At the ML-r2SCAN+rVV10 with HSE06 band edges level, the NaCl (001)–K (110) interface shows an electron barrier height of 0.93 eV.
At the ML-r²SCAN level, Al with Ba in solid solution (800 K) shows a grain-boundary segregation free energy ΔG_seg of -2.21 eV.
According to ML-r²SCAN, W₂VTiC₄ (P-3m1) (remark: without LO-TO splitting) has a maximum zone-center phonon frequency (no LO-TO splitting) of 742 cm^-1.
According to ML-r²SCAN, a dilute Cr solute in Au has a dissolution energy from the elemental solute of -0.25 eV.
According to ML-r²SCAN, ZnCu₈ (I4/mmm) has a modulus of elasticity in shear of 53 GPa.
At the ML-r2SCAN+rVV10 level, Hf₃ScP₈Au₆ (P4/mmm) shows an E_f of -0.60 eV per atom.
According to ML-r2SCAN+U, Ga₃In₁₂GdO₂₄ (R-3) (remark: without LO-TO splitting) has a maximum zone-center phonon frequency (no LO-TO splitting) of 664 cm^-1.
At the ML-r2SCAN+rVV10 with HSE06 band edges level, the Fm-3m SrF₂ (111)/P6₃/mmc K₃Sb (0001) interface shows a valence-band offset (SrF₂ minus K₃Sb) of -6.77 eV.